Formula; Symmetry; Functional; Remark; Result
Ga₂CaO₄; I4₁/a; ML-r2SCANh; without LO-TO splitting; highest Γ-point phonon frequency 752 1/cm
a-La₀.₅Ti₀.₅O₁.₀₇N₀.₄₆/single-layer MoS₂; -; ML-r2SCAN with hybrid band edges; "a learned potential made the glass; this method failed a lab check"; electron tunneling barrier 2.32 eV
amorphous Si50Na35Sr15 oxide; -; ML-r²SCAN; a learned potential made the glass; zero-frequency dielectric constant 6.94
crystalline Mo3WC4 on amorphous SiO2; -; ML-r²SCAN; a learned potential made the glass; work of separation W_sep without relaxation 0.50 J/m^2